Machine-learning estimates, not calculations

Within ML-HSE06 hybrid DFT, the Cu-Ti pair (Cu_Ga–Ti_Ga) in monoclinic gallium sesquioxide is found to have a pairing energy (neutral pair from neutral constituents, positive = bound) of 2.46 eV.
The Fe-In pair (Fe_Ti–In_Ti) in tetragonal strontium titanium trioxide was studied in ML-HSE06 hybrid DFT, where its pairing energy (Fe_Ti (q = -1) + In_Ti (q = -1) → (Fe_Ti-In_Ti) (q = -2), positive = bound) equals -0.15 eV.
Within ML-HSE06 hybrid DFT, the I-Si pair (I_O–Si_Hf) in monoclinic hafnium(IV) oxide is found to have a pairing energy (neutral pair from neutral constituents, positive = bound) of 2.34 eV.
The Mo-S pair (Mo_Al–S_N) in 2H-aluminium nitride was studied in ML-predicted HSE06 hybrid DFT, where its pairing energy (Mo_Al (q = -2) + S_N (q = 0) → (Mo_Al-S_N) (q = -2), positive = bound) equals 1.87 eV.
Within ML-estimated HSE06 hybrid DFT, the C-O pair (C_O–O_i) in alpha-aluminum(III) oxide is found to have a pairing energy (C_O (q = +4) + O_i (q = 0) → (C_O-O_i) (q = +4), positive = bound) of 3.9 eV.
Al on Ga's site next to Be on Zn's site in InGaZnO4 (P2/m) (an ordered alloy) was studied in ML-estimated HSE06 hybrid DFT, where its pairing energy (neutral pair from neutral constituents, positive = bound) equals -0.01 eV.
The Co-Co pair (Co_i–Co_i) in diamond cubic elemental silicon was studied in ML-estimated HSE06 hybrid DFT, where its pairing energy (Co_i (q = 0) + Co_i (q = 0) → (Co_i-Co_i) (q = 0), positive = bound) equals 0.52 eV.
Li on Zr's site next to interstitial H in monoclinic ZrO2 (P21/c) was studied in ML-predicted HSE06 hybrid DFT, where its pairing energy (Li_Zr (q = -1) + H_i (q = +1) → (Li_Zr-H_i) (q = 0), positive = bound) equals 1.03 eV.